| Crystal | Symmetry | System | Theory | Remark | Result |
|---|---|---|---|---|---|
| amorphous Al2O3 covered by crystalline Y | - | - | ML-DFT-r2SCAN | a learned potential made the glass; this method failed a lab check | Φm,eff 3.32 eV |
| C17H14SmFN2O2 | P21 | - | ML-r2SCAN+rVV10 | - | mh* 7.4 m₀ |
| FePdO3 | P-1 | - | ML-r2SCAN+U | - | shear modulus 66 GPa |
| amorphous B21H30N36Si13 (ρ = 2.708 g/cm³) | - | - | ML-r2SCAN+rVV10 | a learned potential made the glass | Young's modulus of elasticity 255 GPa |
| Si0.3125Ge0.65625Sn0.03125/Si0.75Ge0.25 on Si0.75Ge0.25(001) | - | - | ML-HSE06+SOC | this method failed a lab check | CBM of Si0.75Ge0.25 relative to Si0.3125Ge0.65625Sn0.03125 -0.18 eV |
| Ra2CaTe3 | P-3m1 | - | ML-r2SCAN and r2SCAN+rVV10 | - | high-frequency dielectric constant 5.49 |
| amorphous SiO2/HfO2 stack with an oxide layer whose cations are 75% tin and 25% germanium | - | - | ML-DFT-r2SCAN | a learned potential made the glass; this method failed a lab check; the HfO2 is largely crystalline | Vt shift -0.036 V |
| amorphous Ca2Sc2O5 on GaAs | - | - | ML-r2SCAN with hybrid band edges | a learned potential made the glass; this method failed a lab check | conduction-band offset ΔEc (Ca2Sc2O5 minus GaAs) 1.89 eV |
| In2SnTe | Fd-3m | - | ML-r2SCAN+rVV10 | - | unscreened plasma frequency 2.16 eV |
| Y2RhAuC | P4/mmm | C and Au on each other's sites, charge: 0 | ML-DFT-r2SCAN | - | formation energy of a close antisite pair 3.66 eV |
| In0.1875Al0.8125As0.1875Sb0.8125–Al0.875Ga0.125As0.6875Sb0.3125 heterointerface (substrate: GaSb(110)) | - | - | ML-HSE06+SOC | this method failed a lab check | CBM of Al0.875Ga0.125As0.6875Sb0.3125 relative to In0.1875Al0.8125As0.1875Sb0.8125 -0.44 eV |
| amorphous ZrO2 covered by largely disordered BeRh | - | - | ML-DFT-r2SCAN | a learned potential made the glass; this method failed a lab check | Φm,eff 4.14 eV |